A fitted model's guesses for known or invented materials.

At the ML-r²SCAN+rVV10 with HSE06 band edges level, Fm-3m MgSe(100) on Fd-3m Si(110) shows a valence band discontinuity ΔEv (positive if higher in MgSe) of -1.7 eV. According to ML-r²SCAN+rVV10 with HSE06 band edges, Pa-3 MgTe2(100) on P4/nmm Ba2OTe(001) has a valence band discontinuity ΔEv (positive if higher in MgTe2) of -0.3 eV. According to ML-r²SCAN+rVV10 with HSE06 band edges, a Cmc2_1 Rb2S3(100)/I-42d CuGaS2(101) stack has a valence band discontinuity ΔEv (positive if higher in Rb2S3) of -0.3 eV. At the ML-r²SCAN+rVV10 with HSE06 band edges level, a Pmc2_1 AlGaN2(010) [wurtzite (10-10)]/P4mm BaTiO3(100) stack shows a valence band discontinuity ΔEv (positive if higher in AlGaN2) of 0.8 eV.